ML estimates for real and hypothetical materials (not calculations).

Calculations on TiN (001) deposited on Ti-ended PbTiO₃ (100) with ML-r²SCAN+rVV10 (remark: this method failed a lab check) yield a reversible work per unit area to separate the interface into two free surfaces of 1.94 J/m2.
Calculations on K (110) deposited on HfN (001) with ML-r²SCAN+rVV10 (remark: this method failed a lab check) yield a reversible work per unit area to separate the interface into two free surfaces of 0.51 J/m2.